Output of a DFT surrogate for real and hypothetical materials (not simulated directly).

Task: estimate the ML-DFT (r2SCAN) result for Al$_{2}$YIrNi$_{2}$Mn$_{2}$ (P$\bar{4}$m2).
Answer: real part of the dielectric constant at a wavelength of 633 nm -1.0